# Machine-learning estimates for known or invented materials (not simulated directly)

Task: estimate the ML-r2SCAN with hybrid band edges result for amorphous Sn0.9Mg0.1O1.9 on monolayer MoS2 (remark: a learned potential made the glass; this method failed a lab check).
Answer: conduction band discontinuity (Sn0.9Mg0.1O1.9 minus MoS2) -1.2 eV